Estimates, from a fitted model

For each compound: ML-estimated point of fusion [kelvins]; ML-estimated enthalpy of formation [eV/atom]; ML-estimated thermal conductivity [W/(m K)]
Sr3GeO5 (P4/ncc, no. 130): 2073, -2.9, 2.21
Rb2LaCl5: 950, -2.5, 0.86
SbH5: 172, 0.27, 3.47
ONiSn: 1220, -0.9, 15.5
Ag3Hg2Br5: 540, -0.50, 0.255
ZnPbS2: 1134, -0.69, 1.02
Cs3PrI6: 950, -1.8, 0.410
AgScF4: 1044, -3.2, 1.50
HoN2: 1984, -1.1, 11.7
RbV(AgS2)2: 1000, -0.72, 0.53
VNiSn: 1343, -0.21, 6.2
ZnAs4: 899, -0.13, 2.70
SrFe2Al9: 1372, -0.27, 6.5
Zr6Ge5: 2306, -1.0, 10.6
K4Gd3ClF16: 979, -3.5, 1.89
Mn3Si4: 1508, -0.29, 9.8